Surrogate-model predictions

According to surrogate HSE06, the barium–vacancy complex (BaGe–VO) in rutile germania has a complex binding energy for (Ba_Ge-V_O)²⁻ formed from Ba_Ge²⁻ + V_O⁰ (positive means attraction) of 1.48 eV.
According to ML-estimated HSE06, Hf on Si's site next to O on Si's site in α-quartz SiO2 [P3221] has a complex binding energy for (Hf_Si-O_Si)⁰ formed from Hf_Si⁰ + O_Si⁰ (positive means attraction) of 1.16 eV.
According to ML-HSE06, the silver–tellurium complex (AgGa–TeP) in GaP (gallium(III) phosphide) has a complex binding energy for (Ag_Ga-Te_P)⁰ formed from Ag_Ga⁻ + Te_P⁺ (positive means attraction) of 0.66 eV.
At the ML-HSE06 level, the fluorine–tin complex (FN–SnGa) in GaN (gallium(III) nitride) shows a complex binding energy for Fermi energy at the conduction band edge (positive means attraction) of 1.11 eV.
At the ML-HSE06 level, Ca on Al's site next to Mo on Al's site in wurtzite AlN [P63mc] shows a complex binding energy for (Ca_Al-Mo_Al)²⁺ formed from Ca_Al⁻ + Mo_Al³⁺ (positive means attraction) of 1.64 eV.
According to estimated HSE06, the sulfur–fluorine complex (S_Ge–Fᵢ) in zinc-blende Si₀.₅Ge₀.₅ (an ordered alloy) has a complex binding energy for neutral pair from neutral constituents (positive means attraction) of 1.58 eV.
According to estimated HSE06, the arsenic–tantalum complex (AsN–TaSi) in β-silicon nitride has a complex binding energy for neutral pair from neutral constituents (positive means attraction) of 0.59 eV.
According to ML-HSE06, the arsenic–fluorine complex (AsZr–FO) in m-zirconium dioxide has a complex binding energy for (As_Zr-F_O)⁰ formed from As_Zr⁻ + F_O⁺ (positive means attraction) of 0.45 eV.
According to estimated HSE06, Ag on Si's site next to interstitial Co in diamond cubic Si [Fd-3m] has a complex binding energy for (Ag_Si-Coᵢ)⁻ formed from Ag_Si⁻ + Coᵢ⁰ (positive means attraction) of 1.39 eV.
According to estimated HSE06, Si on As's site next to interstitial N in cubic BAs [F-43m] has a complex binding energy for Fermi energy at the valence band edge (positive means attraction) of 1.31 eV.
According to ML-estimated HSE06, the manganese–silicon complex (MnIn–SiIn) in cubic indium(III) oxide has a complex binding energy for (Mn_In-Si_In)³⁺ formed from Mn_In²⁺ + Si_In⁺ (positive means attraction) of -0.06 eV.
At the ML-estimated HSE06 level, the iron–vacancy complex (FeLa–VO) in hexagonal lanthana shows a complex binding energy for (Fe_La-V_O)⁰ formed from Fe_La⁻ + V_O⁺ (positive means attraction) of 0.61 eV.